## Sr₄PdCu₃ (Pmm2, #25)
ML-DFT (r2SCAN) results
ε_2 at 3 eV excluding the intraband (Drude) term: 6.08

## Ba₂MgPd₃Sb₄ (P-4m2, #115)
ML-r²SCAN+rVV10 results
ε_2 at 3 eV excluding the intraband (Drude) term: 10.2

## CaPd₂Sn (P6₃/mmc, #194)
ML-DFT (r2SCAN) results
ε_2 at 3 eV excluding the intraband (Drude) term: 6.60

## PtTa₃ (Pmm2, #25)
ML-DFT (r2SCAN) results
ε_2 at 3 eV excluding the intraband (Drude) term: 19.0

## Sm₃Al₂Zn₇Pt₁₄ (P6/mmm, #191)
ML-DFT (r2SCAN) results
ε_2 at 3 eV excluding the intraband (Drude) term: 11.5

## La₃AsS₂ (P-3m1, #164)
ML-DFT (r2SCAN) results
ε_2 at 3 eV excluding the intraband (Drude) term: 4.40

## RaCa₃Al₈ (R3m, #160)
ML-DFT (r2SCAN) results
ε_2 at 3 eV excluding the intraband (Drude) term: 12.3

## Ca₁₂Y₃Mg₈Zn₂ (P4/mmm, #123)
ML-DFT (r2SCAN) results
ε_2 at 3 eV excluding the intraband (Drude) term: 5.51

## Pd8GeMn2 (C2/m)
ML-DFT (r2SCAN) results
ε_2 at 3 eV excluding the intraband (Drude) term: 12.9

## Mo₄Zn (Fmmm, #69)
ML-DFT (r2SCAN) results
ε_2 at 3 eV excluding the intraband (Drude) term: 25.1

## Sr₄Mg₂Zr₃Zn₂₇ (Pma2, #28)
ML-DFT (r2SCAN) results
ε_2 at 3 eV excluding the intraband (Drude) term: 14.9

## SrCaNiCu (Amm2, #38)
ML-DFT (r2SCAN) results
ε_2 at 3 eV excluding the intraband (Drude) term: 7.78

## Ca₄CoP (P4/mcc, #124)
ML-DFT (r2SCAN) results
ε_2 at 3 eV excluding the intraband (Drude) term: 6.99

## HfDyW2Ge3 (Cm)
ML-DFT (r2SCAN) results
ε_2 at 3 eV excluding the intraband (Drude) term: 16.7

## Mg3ZnPt3 (C2/m)
ML-DFT (r2SCAN) results
ε_2 at 3 eV excluding the intraband (Drude) term: 9.8

## Sr₂GaTePd₅ (I4/mmm, #139)
ML-DFT (r2SCAN) results
ε_2 at 3 eV excluding the intraband (Drude) term: 9.0

## Y₂IrSn₂ (C2/m, #12)
ML-DFT (r2SCAN) results
ε_2 at 3 eV excluding the intraband (Drude) term: 12.5

## BaScAu₄Al₂ (R-3m, #166)
ML-DFT (r2SCAN) results
ε_2 at 3 eV excluding the intraband (Drude) term: 8.1

## ordered ZrTe₁.₅S₀.₅ (P4mm, #99)
ML-DFT (r2SCAN) results
ε_2 at 3 eV excluding the intraband (Drude) term: 7.13

## BaLi₆La₂Al₅Fe₄ (I4mm, #107)
ML-DFT (r2SCAN) results
ε_2 at 3 eV excluding the intraband (Drude) term: 10.1

## As2Y3S6 (C2/m)
ML-r²SCAN+rVV10 results
ε_2 at 3 eV excluding the intraband (Drude) term: 4.28

## La3Sc2Si2Te7 (R3)
ML-r²SCAN+rVV10 results
ε_2 at 3 eV excluding the intraband (Drude) term: 10.8

## La₂AuZn (Fm-3m, #225)
ML-DFT (r2SCAN) results
ε_2 at 3 eV excluding the intraband (Drude) term: 5.96

## La₃Bi₂Sb (Immm, #71)
ML-r²SCAN+rVV10 results
ε_2 at 3 eV excluding the intraband (Drude) term: 11.9